Estimates, from a fitted model

Columns: ML-estimated Debye temperature θ_D [K]; ML-estimated enthalpy of formation [eV atom⁻¹]; ML-estimated bulk modulus [GPa]; ML-estimated coefficient of thermal conductivity [W/mK]
SmSbGe: 270, -0.9, 76, 9.3
AgCu₄Tm: 270, -0.23, 119, 35.0
RbC7.95N0.05: 500, -0.01, 88, 56
SrNi₅As₁.₂P₁.₈: 350, -0.67, 128, 10.8
orthorhombic Mn₂BaS₂O (Pmmn, no. 59): 280, -1.8, 58, 1.55
CoB₀.₄N₁.₆: 530, -0.10, 203, 25.2
Hf5Ga1.6In1.4 (P63/mcm): 260, -0.39, 113, 8.4
Na2Cr3As3: 250, -0.39, 46.9, 4.31
NbTi2: 230, -0.03, 123, 13.8
CaPtSb: 240, -1.0, 90, 20.6
AlGa₄Mn₅: 420, -0.22, 105, 18.0
PdCdO₂: 320, -1.0, 138, 8.1
ScSiTe3: 190, -0.80, 30.1, 1.81
Ni₀.₇₅Pt₀.₂₅Re: 390, -0.09, 300, 33.7
HfGe2B2: 430, -0.45, 160, 24.2
PrNdTe: 190, -1.2, 53, 7.0
WSnHf: 290, -0.28, 160, 14.0
tetragonal AlPd₂V (I4/mmm, no. 139): 270, -0.48, 164, 11.0
ZrP₁.₉Se₀.₁: 490, -1.1, 139, 6.6
Ba₂N₂NiO: 260, -1.2, 62, 1.82
Ge2LaTe2: 220, -0.9, 53, 6.8
ScGe₃Pd: 290, -0.61, 104, 16.3
Nb₂S: 370, -0.75, 164, 7.4
AgInLa₂Te₅: 190, -1.1, 44.6, 0.65
Hf4FeSi4: 400, -0.8, 165, 5.6
Re₂₅Ca₂₁: 230, 0.11, 92, 20.9
Pt₃BaAs: 180, -0.76, 109, 10.4
AsMnS: 320, -0.60, 54, 4.62
BaCo₁.₈Ni₀.₂P₂: 360, -0.9, 82, 15.3
IrCe₅: 140, -0.37, 32.8, 0.82
Au₂Pt₃: 220, 0.04, 235, 67
ZrP₁.₅₂S₀.₄₈: 480, -1.3, 135, 9.5